Surrogate-model predictions

Within ML-r²SCAN+rVV10, Pm-3m HfRu(110) on Pmmn Ag3Sn(001) is found to have a work of separation of 2.73 J/m2. Within ML-r²SCAN+rVV10, orthorhombic RuSb2 (010)/cubic Ge (100) is found to have a work of separation of 1.76 J/m2. cubic Li (100)/cubic Si (100) was studied in ML-r²SCAN+rVV10 (remark: this method failed a lab check: work of separation), where its work of separation equals 2.01 J/m2. tetragonal Pt2Si (112)/hexagonal AlTi4N3 (0001) was studied in ML-r²SCAN+rVV10, where its work of separation equals 4.75 J/m2. Within ML-r²SCAN+rVV10, hexagonal Os (0001)/trigonal SiO2 (10-11) (remark: this method failed a lab check: work of separation) is found to have a work of separation of 2.55 J/m2. Pnma LaYO3(001) on Fm-3m PbSe(110) was studied in ML-r²SCAN+rVV10, where its work of separation equals 1.11 J/m2. Within ML-r²SCAN+rVV10, trigonal MgI2 (0001)/trigonal MgO2H2 (0001) is found to have a work of separation of 0.17 J/m2. Within ML-r²SCAN+rVV10, cubic Cu (100)/cubic YMg (110) is found to have a work of separation of 2.71 J/m2. the TiSi-ended Ti5Si3 (0001)–Ce (001) interface was studied in ML-r²SCAN+rVV10 (remark: this method has passed no lab check, and failed one on pairs that react), where its work of separation equals 2.75 J/m2. the TiAl-ended Ti3AlN (001)–CoAl (110) interface was studied in ML-r²SCAN+rVV10 (remark: this method has passed no lab check, and failed one on pairs that react), where its work of separation equals 3.47 J/m2. orthorhombic Ga (111)/cubic TiC (100) was studied in ML-r²SCAN+rVV10, where its work of separation equals 2.03 J/m2. Within ML-r²SCAN+rVV10, P4/mmm CoPt(001) on R3c BiFeO3(11-20) (remark: this method failed a lab check: work of separation) is found to have a work of separation of 2.62 J/m2.